Approximate values: calculated results with some random noise added.

With the approximate r²SCAN+rVV10 with HSE06 band edges functional, the valence band offset (Si3N4 relative to RuGa2) for P31c Si3N4(10-10) on Fddd RuGa2(111) works out to -2.5 eV.
Modelling a TiAl/GaAs(110) stack (remark: this method failed a lab check: a barrier's change between two contacts on one III–V crystal; this method failed a lab check: a barrier's change between two nitrides or other such compounds on Si or Ge) with approximate r²SCAN with HSE06 band edges, one finds that the hole barrier height is about 0.82 eV.
Modelling Cr migration by the vacancy mechanism in Ti (P63/mmc, hcp, on Ti's site, paired with a vacancy of Ti) with approximate r²SCAN, one finds that the vacancy formation energy (VFE) is 2.46 eV.
We consider a defect pair of a substitutional C impurity at the Si site and a substitutional Hf impurity at the Si site in β-Si3N4 (remark: some electrons of C_Si–Hf_Si(-4) may be the host's own; C_Si–Hf_Si(-4) may not be converged), for which the approximate HSE (4-/3-) charge transition level above the VBM is about 5.41 eV.
The entry for interstitial Pt diffusion in rock-salt MgO (Fm-3m, charge state 0) records the approximate HSE Em (3D) as 1.14 eV.
Based on approximate HSE, the dopant segregation energy (interface minus Ge bulk) for Se incorporated on Ge or Si sites at the boundary between the Ge layer and the underlying Si(111) (1.95×10¹⁴ per cm²) is estimated at about -0.1 eV.
For Hf migration by the interstitial mechanism in AlN (P63mc, wurtzite, charge +4) (remark: In r2SCAN a form with the displaced host atom further from the guest, or the host further rearranged, lies up to 0.6 eV below the lowest compact form), the Em in the (0 0 1) plane expected from approximate r²SCAN is about 2.1 eV.
Question: For diffusion of Pt-site W via Pt vacancies in fcc Pt (Fm-3m), what is the Arrhenius activation energy for diffusion in approximate r²SCAN? Answer: about 3.8 eV.
The valence band offset (Si relative to Ge0.875Sn0.125) obtained with approximate HSE06 + SOC for the junction between Si and Ge1−xSnx (x = 0.125) grown on Ge(001) is about -0.7 eV.
Approximate r²SCAN | GaAs on Ge(001) with S incorporated on Ge sites at the interface (1.55×10¹⁴ per cm²) | band line-up shift (GaAs minus Ge) | 0.44 eV
Approximate r²SCAN puts the dopant segregation energy (interface minus Ge bulk) for substitutional P on Ge or Si sites at the Ge/Si0.25Ge0.75(001) interface (1.59×10¹⁴ per cm²) (remark: the alloy is an ordered stand-in) at -0.1 eV.
When the Si/Si0.75Ge0.25(001) heterojunction with F incorporated interstitially at the interface (1.66×10¹⁴ per cm²) (remark: the alloy is an ordered stand-in) is treated with approximate HSE, the dopant segregation energy (interface minus Si bulk) is about 0.00 eV.
For a substitutional Be impurity (Ga or In site) at the In0.5Ga0.5P/GaAs(001) interface (1.56×10¹⁴ per cm²), the segregation energy from bulk GaAs expected from approximate HSE is 0.0 eV.
The approximate HSE prediction for the complex binding energy (positive = bound) for neutral pair from neutral constituents of a defect pair of a substitutional Cl impurity at the S site and the W vacancy in tungstenite (WS2) (P63/mmc) is about 2.8 eV.
What does approximate r²SCAN+rVV10 with HSE06 band edges give for the conduction band offset (Bi2Te2Se relative to HfNBr) of 1L-Bi2Te2Se/1L-HfNBr? about -0.7 eV.
What does approximate r²SCAN+rVV10 with HSE06 band edges give for the valence band offset (SnS2 relative to arsenene) of 1L-arsenene/1L-SnS2 (remark: this method failed a lab check: barrier for holes)? about -1.48 eV.
For the energy to move the dopant from the main interface site to the As site in the third atomic layer of In0.5Ga0.5As for the In0.5Al0.5As/In0.5Ga0.5As(001) heterojunction with an interfacial N_As defect (1.44×10¹⁴ per cm²), the approximate r²SCAN value is about 0.6 eV.
